Surrogate-model predictions

Task: estimate the ML-predicted HSE06 result for Li on Hf's site next to interstitial Cu in monoclinic HfO2.
Answer: binding energy of the complex formed via Li_Hf(-3) + Cu_i(+1) → Li_Hf–Cu_i(-2) 1.91 eV